A fitted model's guesses for known or invented materials (not first-principles results):

With ML-r2SCAN, we obtain for the VP4/GaAs (110) interface a specific interface energy γ_i of 1.10 J/m^2. Calculations on the TaSn2/6H-SiC (000-1) interface with ML-r2SCAN yield a specific interface energy γ_i of 1.74 J/m^2. Calculations on the Mo3Si/AlGaAs2 (001) interface with ML-r2SCAN yield a specific interface energy γ_i of 1.57 J/m^2. With ML-r2SCAN, we obtain for the NbN/AlP (001) interface a specific interface energy γ_i of 0.27 J/m^2. With ML-r2SCAN, we obtain for the Mo8P5/Si (100) interface a specific interface energy γ_i of 1.26 J/m^2. Calculations on the VIr3/AlSb (110) interface with ML-r2SCAN yield a specific interface energy γ_i of 0.63 J/m^2. Calculations on the YPb3/β-Ga2O3 (100) interface with ML-r2SCAN yield a specific interface energy γ_i of -2.45 J/m^2. With ML-r2SCAN, we obtain for the Ca2In/ZnS (001) interface a specific interface energy γ_i of -2.20 J/m^2. With ML-r2SCAN, we obtain for the IrSi/β-Ga2O3 (100) interface a specific interface energy γ_i of 1.14 J/m^2. Calculations on ZrGa2 on Si(110), with segregated N with ML-r2SCAN yield a specific interface energy γ_i of 0.47 J/m^2. With ML-r2SCAN, we obtain for TiNi2Ga on ZnS(110) a specific interface energy γ_i of 0.49 J/m^2. With ML-r2SCAN, we obtain for the TaAl3/SiGe (100) interface a specific interface energy γ_i of 1.22 J/m^2. Calculations on the Ni3Si/InAs (100) interface with ML-r2SCAN yield a specific interface energy γ_i of 1.25 J/m^2. With ML-r2SCAN, we obtain for Pt3Ga on GaN(0001) a specific interface energy γ_i of 0.82 J/m^2. Calculations on the TaPd2/GaN (10-10) interface with ML-r2SCAN yield a specific interface energy γ_i of 1.40 J/m^2. Calculations on the TaGe2/GaN (0001) interface with ML-r2SCAN yield a specific interface energy γ_i of 1.91 J/m^2. With ML-r2SCAN, we obtain for the TaIr/β-Ga2O3 (-201) interface a specific interface energy γ_i of 0.70 J/m^2. Calculations on the ScAs/CdSe (0001) interface with ML-r2SCAN yield a specific interface energy γ_i of -0.34 J/m^2. With ML-r2SCAN, we obtain for the Nb3Pt/InAs (110) interface a specific interface energy γ_i of 0.76 J/m^2. Calculations on TaPt3 on ZnTe(110) with ML-r2SCAN yield a specific interface energy γ_i of 1.18 J/m^2. Calculations on MoN on 6H-SiC(000-1) with ML-r2SCAN yield a specific interface energy γ_i of -2.76 J/m^2. With ML-r2SCAN, we obtain for CuAl on ZnS(001) a specific interface energy γ_i of 0.74 J/m^2. With ML-r2SCAN, we obtain for the MgAg/AlN (0001) interface a specific interface energy γ_i of 1.73 J/m^2. With ML-r2SCAN, we obtain for the GdSi/AlN (000-1) interface a specific interface energy γ_i of 1.76 J/m^2.